Values estimated by a neural network for possibly hypothetical materials

[ML-r2SCAN] Zn3P2Se8 (space group Pc, No. 7), T = 300 K: 4ph percentage of the scattering rate of heat-carrying modes = 11